Here we consider CuPO4, which has an ML-estimated formation energy of -1.76 eV per atom.
Here we consider the Tb-Ga-Pd compound Tb4Ga23Pd6, which has an ML-estimated formation energy of -0.62 eV per atom.
Here we consider rhombohedral ErSi9Ru3 [R32], which has an ML-estimated formation energy of -0.51 eV per atom.
Here we consider cubic gallium boride (GaB) [Pm-3m], which has an ML-estimated formation energy of -0.06 eV per atom.
Here we consider BaCoSe2, which has an ML-estimated formation energy of -1.25 eV per atom.
Here we consider CuSe3, which has an ML-estimated formation energy of 0.02 eV per atom.
Here we consider Dy2O2Fe2OY2, which has an ML-estimated formation energy of -2.18 eV per atom.
Here we consider Ho5GeB6, which has an ML-estimated formation energy of -0.76 eV per atom.